Surrogate-model predictions

{"compound": "m-zirconium oxide", "system": "Na_Zr–Mn_i center", "method": "estimated HSE06", "remark": "shallow levels aren't counted", "transition level above valence band (-2/-3) [eV]": 4.3}
{"compound": "monoclinic gallia", "system": "Be_Ga–O_i center", "method": "ML-estimated HSE06", "remark": "shallow levels aren't counted", "transition level above valence band (+2/+1) [eV]": 0.53}
{"compound": "monoclinic HfO2", "space_group": "P21/c", "system": "Cu on Hf's site next to Nb on Hf's site", "method": "surrogate HSE06", "binding energy (positive if they attract) (Cu_Hf(-3) + Nb_Hf(+1) → Cu_Hf–Nb_Hf(-2)) [eV]": 1.07}
{"compound": "α-aluminium oxide", "system": "I_O–Mg_Al center", "method": "ML-estimated HSE06", "remark": "shallow levels aren't counted", "transition level above valence band (+2/+1) [eV]": 1.01}
{"compound": "CdTe (cadmium(II) telluride)", "system": "W_Cd–F_i center", "method": "ML-estimated HSE06", "remark": "shallow levels aren't counted", "transition level above valence band (+1/0) [eV]": 0.95}
{"compound": "BN", "space_group": "F-43m", "system": "Cu on B's site next to Fe on B's site", "method": "ML-predicted HSE06", "binding energy (positive if they attract) (Cu_B(-1) + Fe_B(0) → Cu_B–Fe_B(-1)) [eV]": 0.73}
{"compound": "2H-MoS2", "space_group": "P63/mmc", "system": "Cl on S's site next to Cu on Mo's site", "method": "ML-predicted HSE06", "binding energy (positive if they attract) (between neutral defects) [eV]": 1.86}
{"compound": "AlN (aluminium nitride)", "system": "C_Al–N_i center", "method": "ML-estimated HSE06", "remark": "shallow levels aren't counted", "transition level below conduction band (0/-2) [eV]": 1.52}